Estimated by a model fitted to DFT

monoclinic hafnia [P21/c, No. 14], substitutional tantalum on the hafnium site paired with substitutional beryllium on the hafnium site
functional: estimated hybrid DFT (HSE06)
association energy (energy cost of separating the pair) for Be_Hf^-2 + Ta_Hf^-1 → (Be_Hf–Ta_Hf)^-3: -0.13 eV

4H-silicon carbide, vanadium hopping between interstitial positions, net charge 0
functional: estimated DFT (r2SCAN)
migration barrier: 2.93 eV

alpha-Al2O3 [R-3c], Ba on Al's site next to Ga on Al's site
functional: surrogate hybrid DFT (HSE06)
association energy (energy cost of separating the pair) for Ba_Al^-1 + Ga_Al^0 → (Ba_Al–Ga_Al)^-1: 0.12 eV

GaN (gallium nitride), substitutional selenium on the nitrogen site paired with substitutional phosphorus on the nitrogen site
functional: estimated hybrid DFT (HSE06)
remark: shallow levels aren't counted
(+2/+1) charge transition level above the VBM: 0.03 eV